| Compound | Symmetry | System | Theory | Remark | Result |
|---|---|---|---|---|---|
| orthorhombic FeGe3Tc2 | Cmmm | - | ML-r2SCAN | - | elastic modulus c33 326 GPa |
| ZnRh2Se4 | Fd-3m | P on Se's site, in the growth that favours it most | ML-r2SCAN with HSE06 band edges | further charges may be stable | defect formation energy of the 0 charge state for EF at the valence band edge 1.27 eV |
| monoclinic ordered SiSe1.5S0.5 | Cm | (40-1) facet, from the bulk band edges | ML-r2SCAN+rVV10 | - | conduction band minimum below the vacuum level 3.88 eV |
| hexagonal CsF10Y3 | P-6 | - | ML-r2SCAN | - | elastic modulus c44 38.3 GPa |
| monoclinic Gd3NOSe2 | C2/m | - | ML-r2SCAN | - | width of the magnon spectrum 1.51 meV |
| tetragonal Al2SSn | I-42d | at 300 K | ML-r2SCAN+rVV10 | - | wave-like tunneling share of κL in percent 1.2 |
| rhombohedral AuRbS2 | R-3m | - | ML-r2SCAN | - | reflectance R (hν < Eg) 0.166 |
| tetragonal Ag3InSr2Zn4 | P-4m2 | - | ML-r2SCAN | - | elastic modulus c33 75 GPa |